formula  method  remark  unrelaxed work of separation [J/m2]
interface between crystalline Ir3Ag and a-HfO2, with 7 O/nm² at the interface  ML-r2SCAN meta-GGA  a learned potential made the glass  1.91
crystalline Nb3TaN4 on amorphous HfO2  ML-r2SCAN meta-GGA  a learned potential made the glass  1.89
interface between Al and a-SiO2  ML-r2SCAN meta-GGA  a learned potential made the glass  0.86
interface between crystalline Ru3Nb and a-HfO2, with 7 O/nm² at the interface  ML-r2SCAN meta-GGA  a learned potential made the glass  2.69
crystalline Pt3Ir on amorphous HfSiO4 with 7 O/nm² between them  ML-r2SCAN meta-GGA  a learned potential made the glass  0.95
Nb3Sc on amorphous SiO2  ML-r2SCAN meta-GGA  a learned potential made the glass  3.13
interface between crystalline Ti3HfN4 and a-HfO2  ML-r2SCAN meta-GGA  a learned potential made the glass  2.01
interface between largely disordered Zr3Ni and a-HfSiO4, with 7 O/nm² at the interface  ML-r2SCAN meta-GGA  a learned potential made the glass  2.43
CaMn on amorphous ZrO2 with 7 O/nm² between them  ML-r2SCAN meta-GGA  a learned potential made the glass  3.20
interface between Re3Zr and a-SiO2  ML-r2SCAN meta-GGA  a learned potential made the glass  2.23
interface between Ti3Zr and a-Al2O3, with 2 O/nm² at the interface  ML-r2SCAN meta-GGA  a learned potential made the glass  3.52
interface between Rh3Fe and a-Al2O3  ML-r2SCAN meta-GGA  a learned potential made the glass  1.42